Learned estimates of DFT results for materials that may not exist (not first-principles results)

When C7H6CuClN4 (space group P1, #1) is calculated with ML-r2SCAN+rVV10, the bulk modulus is 17.7 GPa.
We ran ML-DFT (r2SCAN) on Ir10CrCa (space group R-3m, #166) and found that its bulk modulus is 266 GPa.